Machine-learning estimates for possibly hypothetical materials (not calculations).

formula	space group	case	functional	remark	result
(01-18) YHf₃N₄ surface	#166	-	ML-r2SCAN	-	work function φ 1.9 eV
ZnSe₂O₅	#60	F_O	ML-HSE06	further charges may be stable	(+/0) defect level above the top of the valence band 2.5 eV
P-31m BaSb2O6(10-11) on F-43m ZnS(100)	-	-	ML-r2SCAN+rVV10	this method failed a lab check	ideal work of separation 1.0 J m⁻²
Hg2Mn3AlO8	C2/m	-	ML-HSE06	-	predicted bandgap energy 2.0 eV
BaₓPb₁₋ₓTiO₃ (x = 0.5)–sodium niobate heterointerface, (001) orientation, at the in-plane lattice constant of LaAlO₃	-	-	an ML model of a dielectric-dependent hybrid+SOC	this method failed a lab check	conduction-band offset (NaNbO₃ minus Ba₀.₅Pb₀.₅TiO₃) -0.2 eV
LiCl·H₂O	#63	H vacancy (v_H) diffusion, ion charge: 1, path: the easiest	ML-r2SCAN on a learned potential's paths	-	activation energy for migration 0.3 eV
amorphous Ga49O32Sc19 oxide	-	-	an ML model of a learned potential	-	density 4.1 g/cm^3
Ag3CuF6	R-3	-	ML-r2SCAN	-	predicted bandgap energy 0.4 eV
SrGeF4	P4/nmm	-	ML-r2SCAN+rVV10	-	predicted bandgap energy 4.5 eV
amorphous Ge28Si10Te48Se14	-	-	ML-r2SCAN+D3	a learned potential made the glass	predicted band gap excluding tail states 1.1 eV
Ba₃Y₄O₉	#166	K_Ba, in the growth that favours it most	ML-r2SCAN with HSE06 band edges	further charges may be stable	formation energy with the Fermi level at midgap -0.8 eV
Sr₃Tb₈EuS₁₆	#164	-	ML-r2SCAN+rVV10	-	enthalpy of formation -2.5 eV atom⁻¹